Surrogate-model predictions

surrogate HSE06 gives the Sb_Si-C_i pair in 4H-SiC a binding energy of the complex formed via Sb_Si(+1) + C_i(-1) → Sb_Si–C_i(0) of 0.48 eV. ML-HSE06 predicts that a nearest-neighbor pair of Cu in place of one W atom and Cl in place of one Se atom in bulk 2H-WSe2 has a defect-pair binding energy for Cl_Se(+1) + Cu_W(-3) → Cl_Se–Cu_W(-2) of 1.89 eV. ML-r2SCAN gives Pd atom at an interstitial site with charge +1 in GeO2 (rutile) a migration energy of 0.41 eV. estimated HSE06 gives the Na_Hf-C_i pair in m-HfO2 (remark: shallow levels aren't counted) a +3/+1 level relative to the VBM of 0.68 eV. estimated r2SCAN gives As_int [+1] in GaN in P63mc (wurtzite) an activation energy for migration of 1.15 eV. ML-predicted HSE06 predicts that Mo on Hf's site next to P on Si's site in hafnon (HfSiO4) (remark: shallow levels aren't counted) has a distance of the +2/+1 level below the conduction band of 4.35 eV. estimated HSE06 gives a nearest-neighbor pair of a V_As vacancy and antimony in place of one aluminum atom in zinc-blende AlAs a charge-conserving binding energy for Sb_Al(0) + v_As(-1) + e⁻ → Sb_Al–v_As(-2) of 1.78 eV. ML-estimated HSE06 predicts that the nearest-neighbour pair of a single Mg atom replacing Ti and F on the O sublattice in anatase (TiO2) (remark: shallow levels aren't counted) has a distance of the +2/+1 level below the conduction band of 2.98 eV. estimated HSE06 predicts that Si in place of one Ga atom paired with a Sr_Ga substitution in β-Ga2O3 has a charge-conserving binding energy for Si_Ga(+1) + Sr_Ga(0) → Si_Ga–Sr_Ga(+1) of 0.36 eV. estimated HSE06 gives the nearest-neighbour pair of the Sr-on-Y substitution and a single Fe atom replacing Y in bixbyite Y2O3 a reaction energy gain for Fe_Y(-2) + Sr_Y(-1) → Fe_Y–Sr_Y(-3) of -0.4 eV. surrogate HSE06 predicts that a complex of Si at a Ca site and a Si_Ca substitution in fluorite CaF2 has an energy lowering upon pairing, Si_Ca(0) + Si_Ca(+2) → Si_Ca–Si_Ca(+2) of 1.95 eV. estimated HSE06 predicts that a complex of a Cr atom at an interstitial site and an extra, interstitial Si atom in silicon has a pair binding energy for a Fermi level at the conduction band's bottom of 2.23 eV. ML-HSE06 gives F substituting for C in the first coordination shell of a single F interstitial in C in Fd-3m (remark: shallow levels aren't counted) a -1/-2 level, VBM-referenced of 4.79 eV. ML-estimated r2SCAN predicts that Cd migration by the interstitial mechanism in GaAs in F-43m (zinc-blende, charge 0) has a hopping barrier for long-range diffusion of 0.8 eV. surrogate HSE06 predicts that Al atom at an interstitial site [0] in α-quartz SiO2 has an activation energy for migration of 1.07 eV. ML-HSE06 gives Al on Zr's site next to In on Zr's site in m-ZrO2 (remark: shallow levels aren't counted) a distance of the +1/0 level below the conduction band of 4.74 eV. ML-estimated HSE06 gives the Ta_Sr-Ni_i pair in antiferrodistortive SrTiO3 a binding energy of the complex formed via Ta_Sr(+2) + Ni_i(0) → Ta_Sr–Ni_i(+2) of 0.44 eV. surrogate HSE06 predicts that the nearest-neighbour pair of a single K atom replacing Ce and the Cl_O substitutional defect in fluorite CeO2 (remark: shallow levels aren't counted) has a E(0/-2) − E_VBM of 1.25 eV. ML-predicted HSE06 gives a Be_i interstitial beside substitutional oxygen on the selenium sublattice in zinc-blende ZnSe in F-43m a neutral binding energy of 0.61 eV. estimated HSE06 predicts that the I_S-H_i complex in sphalerite (ZnS) has a neutral binding energy of 2.58 eV. surrogate r2SCAN gives interstitially diffusing Ge in the +4 charge state in ZrSiO4 in I41/amd (zircon-type) a rate-limiting migration barrier of 0.87 eV. surrogate HSE06 predicts that Zn in place of one Al atom beside a Mn atom occupying an Al site in wurtzite AlN (remark: shallow levels aren't counted) has a position of the +1/0 level above the VBM of 1.1 eV. ML-estimated HSE06 predicts that the nearest-neighbour pair of substitutional Hf on the W site and one Nb atom in place of a host W atom in 2H-WS2 in P63/mmc (remark: shallow levels aren't counted) has a ε(-2/-3) referenced to the valence band edge of 1.11 eV. ML-predicted r2SCAN predicts that substitutional K on the Ge sublattice diffusing with a Ge vacancy in the -1 charge state in Ge (diamond-cubic) has a migration barrier of 1.84 eV. surrogate HSE06 gives the -2 state of C substituting Te and migrating via a Te vacancy in ZnTe (zinc-blende) a kinetic barrier to long-range diffusion of 2.15 eV. surrogate HSE06 predicts that Cl substituting for O beside Ag substituting for La in hexagonal La2O3 in P-3m1 has a neutral-state association energy of 5.14 eV. surrogate HSE06 gives a complex of sodium substituting for indium and interstitial lithium in crystalline InGaZnO4, with Ga and Zn ordered in rows a fixed-charge binding energy for Na_In(0) + Li_i(+1) → Na_In–Li_i(+1) of 0.45 eV. ML-HSE06 predicts that the nearest-neighbour configuration of the F_i defect and the Mo_Zn substitutional defect in wurtzite ZnO has a binding energy in the neutral charge state of 2.74 eV. ML-HSE06 predicts that a La_B substitution paired with S substituting for N in cubic BN has a binding energy (positive if they attract) (La_B(+1) + S_N(+1) → La_B–S_N(+2)) of -0.39 eV. ML-HSE06 predicts that substitutional C on the O site adjacent to Se at a site normally held by O in HfZrO4 in Pc (an ordered alloy) has a complex binding energy for total charge +2 of 1.43 eV. ML-estimated HSE06 gives W occupying one Sn site next to interstitial Cu in rutile SnO2 (remark: shallow levels aren't counted) a +2/+1 ionization level above the VBM of 2.19 eV. ML-predicted HSE06 gives a Na_i interstitial beside Sn at a Si site in β-Si3N4 in P63/m a binding energy (Fermi level at the conduction band's bottom) of 0.3 eV.